A fitted model's guesses for known or invented materials (not calculations):

Task: estimate the ML-DFT (r2SCAN) result for tetragonal MgRh$_{6}$Sn in P4/mmm.
Answer: predicted band gap E$_{g}$ 0.00 eV

Q: What does ML-DFT (PBEsol) give for rhombohedral Sc$_{2}$VAg$_{3}$ in R-3m?
A: The predicted band gap E$_{g}$ is 0.00 eV.

Task: estimate the ML-DFT (r2SCAN) result for orthorhombic Sr$_{3}$Ga$_{5}$ in Cmcm.
Answer: predicted band gap E$_{g}$ 0.00 eV

Q: What does ML-DFT (r2SCAN) give for LaGa2Al6 in P4/mmm?
A: The predicted band gap E$_{g}$ is 0.00 eV.

Task: estimate the ML-DFT (r2SCAN) result for orthorhombic Nb$_{7}$Ni$_{5}$H$_{2}$C$_{4}$ in Imm2.
Answer: predicted band gap E$_{g}$ 0.00 eV

Q: What does ML-r²SCAN+rVV10 give for monoclinic TlLaTe$_{4}$ in P2$_{1}$/c?
A: The predicted band gap E$_{g}$ is 0.55 eV.

Task: estimate the ML-DFT (r2SCAN) result for hexagonal SrYSnGe$_{3}$N$_{7}$ in P6$_{3}$mc.
Answer: predicted band gap E$_{g}$ 2.04 eV

Task: estimate the ML-r²SCAN+rVV10 result for CrTeF in P3m1.
Answer: predicted band gap E$_{g}$ 0.07 eV

Task: estimate the ML-DFT (r2SCAN) result for tetragonal Zr$_{5}$Ge$_{2}$As in I4/mcm.
Answer: predicted band gap E$_{g}$ 0.00 eV

Task: estimate the ML-r²SCAN+rVV10 result for tetragonal Sr$_{10}$As$_{4}$O$_{3}$ in I4/mmm.
Answer: predicted band gap E$_{g}$ 0.00 eV

Task: estimate the ML-r²SCAN+U result for trigonal KCr(SO$_{4}$)$_{2}$ in P-3.
Answer: predicted band gap E$_{g}$ 3.48 eV

Task: estimate the ML-DFT (r2SCAN) result for tetragonal Co$_{3}$ZnAl$_{2}$ in P4/mmm.
Answer: predicted band gap E$_{g}$ 0.00 eV

Task: estimate the ML-r²SCAN+rVV10 result for orthorhombic InAl$_{11}$Sb$_{12}$ in Pmn2$_{1}$.
Answer: predicted band gap E$_{g}$ 1.22 eV

Q: What does ML-DFT (r2SCAN) give for orthorhombic NdNiGe$_{2}$ in Cmcm (remark: 4f levels left out)?
A: The predicted band gap E$_{g}$ is 0.00 eV.

Q: What does ML-DFT (r2SCAN) give for tetragonal Y$_{5}$Pa$_{3}$Ge$_{4}$Pd$_{2}$Au$_{3}$ in I-4m2?
A: The predicted band gap E$_{g}$ is 0.00 eV.

Q: What does ML-r²SCAN+rVV10 give for Sc2CdBi4 in P-4m2?
A: The predicted band gap E$_{g}$ is 0.00 eV.